{"formula": "HfSn/3C-SiC (001)", "xc": "ML-r2SCAN with HSE06 band edges", "remark": "this method failed a lab check", "n-SBH [eV]": 0.3}
{"formula": "CuSe2/6H-SiC (0001)", "xc": "ML-r2SCAN with HSE06 band edges", "remark": "this method failed a lab check", "n-SBH [eV]": 0.5}